crystal  symmetry  theory  modulus of elasticity in shear [GPa]
Cu11Mn13O32  C2/m  ML-r2SCAN  57
NdOsGeSi2  I4mm  ML-r2SCAN  62
Ta4Cu2N  Fd-3m  ML-r2SCAN  115
La6Y6HfB6  Pm  ML-r2SCAN  23.7
Tl2In4PtSe8  P21  ML-r2SCAN  11.0
RaCaO2  Pnma  ML-r2SCAN  36.5
HfGeO4  P21/c  ML-r2SCAN  106
Mg4Co4HoO3(PO4)(P2O7)3  P1  ML-r2SCAN+U  45.2
Zr2N  Fd-3m  ML-r2SCAN  73
La2YBaP4  P2/m  ML-r2SCAN  31.5
Ba3Al5Po2Au20  Fmmm  ML-r2SCAN  20.2
Sc2FeAu9  P4/mmm  ML-r2SCAN  31.2
Ba3Zn2TeMo2F20  Pc  ML-r2SCAN  20.1
RbMgF4  Pmmm  ML-r2SCAN+U  24.0
IOF2  P1  ML-r2SCAN+U  9.4
Ni5Be4Si2  P-3m1  ML-r2SCAN  88
Cs2NaGdHCl5  Amm2  ML-r2SCAN  10.9
Na7TaO6  R3  ML-r2SCAN  31.9
Rb2KTlI4  P2/m  ML-r2SCAN+rVV10  6.1
Ga3MnCu8  R-3m  ML-r2SCAN  43.6
AlReSi3Pd2Ru2  P3m1  ML-r2SCAN  87
Sc6Pd5Ag  Cmmm  ML-r2SCAN  37.4
Be(NH3)2F2  P21/c  ML-r2SCAN+rVV10  10.3
Ca2CoGa6  P-3m1  ML-r2SCAN  34.0